Neural-network predictions for known or invented materials

With ML-r2SCAN meta-GGA, we obtain for a (101) slab of orthorhombic intermetallic NbVTi [Imma] an E_vac − EF of 3.65 eV. With ML-r2SCAN meta-GGA, we obtain for a (101̄1) slab of hexagonal intermetallic Mg₂NiAl₃ [P6₃/mmc] an E_vac − EF of 3.90 eV. Calculations on a (111) slab of orthorhombic Cs₂Cu₂VTe₄ (cesium copper vanadium telluride) [C222] with ML-r²SCAN+rVV10 yield an E_vac − EF of 3.60 eV. Calculations on a (001) slab of orthorhombic intermetallic Sc₃Zr₄Ti [Pmm2] with ML-r2SCAN meta-GGA yield an E_vac − EF of 3.53 eV.